Estimates for ideal, clean interfaces

C15 YRh$_2$(100) on top of cubic GaP(110) by estimated r2SCAN+rVV10 (remark: this method failed a lab check: work of separation) -> ideal work of separation 2.29 J/m2